Surrogate-model predictions

| crystal | space group | system | theory | result |
|---|---|---|---|---|
| BAs | - | Si_int(0), zinc-blende | surrogate r2SCAN | migration enthalpy 1.28 eV |
| SiC | F-43m | cobalt migration by the interstitial mechanism, 3C, charge +1 | ML-estimated r2SCAN | rate-limiting migration barrier 2.69 eV |
| AlAs | - | diffusing Sb interstitials, q = +1, zinc-blende | ML-predicted r2SCAN | kinetic barrier to long-range diffusion 0.93 eV |
| ZrO2 | P42/nmc | Ni_i, q = +3, tetragonal | ML-predicted r2SCAN | migration barrier 2.24 eV |
| SnO2 | - | interstitially diffusing Ti in the +1 charge state, rutile | ML-HSE06 | long-range migration barrier 1.08 eV |
| CaF2 | - | Nb_i carrying total charge +3, fluorite-type | ML-predicted HSE06 | hopping barrier for long-range diffusion 2.28 eV |
| ZnO | P63mc | vacancy-mediated Mn diffusion, wurtzite, on Zn's site, paired with a vacancy of Zn, charge 0 | ML-estimated HSE06 | kinetic barrier to long-range diffusion 1.36 eV |
| La2O3 | - | Ta in interstitial configuration with charge +4, hexagonal | ML-predicted r2SCAN | migration barrier 1.95 eV |
| InGaZnO4 | - | 0 state of diffusing Ar interstitials, ordered crystalline | ML-estimated r2SCAN | rate-limiting migration barrier 1.09 eV |
| In2O3 | Ia-3 | Sr migration by the vacancy mechanism, bixbyite, on In's site, paired with a vacancy of In, charge -4 | surrogate r2SCAN | migration barrier 2.26 eV |
| Sc2O3 | Ia-3 | interstitial W carrying total charge +6, bixbyite | estimated r2SCAN | migration barrier 2.64 eV |
| MoS2 | P63/mmc | Sc_int in the +3 charge state, bulk 2H | estimated r2SCAN | migration enthalpy 1.3 eV |
| HfO2 | - | vacancy-assisted Be on Hf sites (with V_Hf) in the -6 charge state, polar orthorhombic | ML-predicted HSE06 | rate-limiting migration barrier 1.96 eV |
| BeO | - | Sb on interstitial sites with charge -1, wurtzite | surrogate HSE06 | activation energy for migration 1.33 eV |
| InGaAs2 | - | Ag atom at an interstitial site, q = +2, ordered zinc-blende | estimated r2SCAN | energy barrier for diffusion (excluding formation) 0.58 eV |
| Cu2O | Pn-3m | Pt migration by the interstitial mechanism, cuprite, charge 0 | estimated HSE06 | long-range migration barrier 0.85 eV |
| Si | Fd-3m | migration of interstitial N, diamond-cubic, charge 0 | ML-estimated r2SCAN | long-range migration barrier 0.99 eV |
| AlN | P63mc | Ta atom at an interstitial site carrying total charge +1, wurtzite | ML-predicted r2SCAN | migration barrier 1.82 eV |
| orthorhombic YF3 | - | Sb on interstitial sites carrying total charge +1 | ML-r2SCAN | diffusion barrier 0.96 eV |
| wurtzite GaN | - | Li_Ga + V_Ga complex, q = -5 | ML-HSE06 | migration barrier 1.93 eV |
| C | - | Mn on interstitial sites carrying total charge +3, diamond-cubic | estimated r2SCAN | migration enthalpy 2.34 eV |
| C54 TiSi2 | - | I_Ti with a neighbouring V_Ti | surrogate r2SCAN | long-range migration barrier 4.07 eV |
| GaAs | - | Co_int in the +3 charge state, zinc-blende | surrogate r2SCAN | diffusion barrier 1.02 eV |
| Ge | - | interstitial P atoms with charge 0, diamond-cubic | ML-estimated r2SCAN | kinetic barrier to long-range diffusion 0.44 eV |
| ZrSiO4 | - | Pt interstitial in charge state +1, zircon-type | ML-predicted r2SCAN | migration barrier 0.76 eV |
| zinc-blende GaSb | - | Co_int [+1] | ML-estimated r2SCAN | migration enthalpy 0.41 eV |
| TiC | - | substitutional Mg on the C sublattice diffusing with a C vacancy, rock-salt | surrogate r2SCAN | hopping barrier for long-range diffusion 4.78 eV |
| Si2N2O | Cmc21 | +1 state of F atom at an interstitial site, orthorhombic | surrogate r2SCAN | migration barrier 1.26 eV |
| TiO2 | I41/amd | I interstitial, q = +3, anatase | ML-estimated r2SCAN | energy barrier for diffusion (excluding formation) 1.29 eV |
| bixbyite Y2O3 | - | mobile interstitial Hf [+2] | estimated r2SCAN | energy barrier for diffusion (excluding formation) 2.12 eV |
| YOF | R-3m | Br interstitial [-1], rhombohedral | ML-estimated r2SCAN | migration energy 1.24 eV |
| TaC | - | Ge(C) diffusing via V(C), rock-salt | ML-predicted r2SCAN | migration enthalpy 4.23 eV |